None of the values below was calculated or measured; each is a machine-learned estimate of what the named method would yield. Some random noise has been added.

Using surrogate r²SCAN, we find that the bulk-to-interface transfer energy (dopant energy at the best interface site minus that in the semiconductor) for H at an interstitial site at the plane of contact between HfGe (FeB type) and silicon (110) (remark: an idealized interface) is -1.08 eV.
Using surrogate r2SCAN+rVV10, we find that the separation energy per unit area (after relaxation, impurity kept on the side that minimizes the energy) for the palladium (111)/ruthenium dioxide (110) stack with 7.7 atoms of Zr per square nanometre between the layers (remark: this method has passed no lab check, and failed one on pairs that react) is about 3.0 J/m^2.
The entry for the ScPt3/silicon (111) heterointerface hosting an extra Nb atom between lattice sites (remark: an idealized interface) records the surrogate r²SCAN dopant segregation energy (best interface site relative to the semiconductor interior, negative if the interface is preferred) as -2.0 eV.
Surrogate r²SCAN solute segregation energy (energy with the dopant at its preferred interface site less that with it in the semiconductor) for interstitial Cl at the buried interface of Gd3Si5-covered SiGe (110) (remark: an idealized interface): -4.76 eV.
Here the work of separation after relaxation for titanium nitride (001) in contact with zinc blende-structured silicon carbide (110) across an interface containing Al impurities at 6.5e14 cm⁻² (remark: this method failed its lab check) is given by surrogate r2SCAN+rVV10 as 1.7 J/m^2.
In this work, the work of separation (relaxed separated slabs minus the joined interface, per unit area, with the impurity on its preferred side) for the gold (111)/sodium fluoride (001) interface after the addition of 9.6 atoms/nm² of F (remark: not checked against measurements) at the surrogate r²SCAN level is about 0.5 J/m^2.
System: a complex of a substitutional lithium atom and a substitutional niobium atom ($\mathrm{Li_{Ge}}$–$\mathrm{Nb_{Ge}}$) in diamond-cubic Ge (Fd-3m, No. 227); functional: surrogate HSE06; binding energy of the complex (neutral pair from neutral constituents, isolated defects minus complex): 2.4 eV.
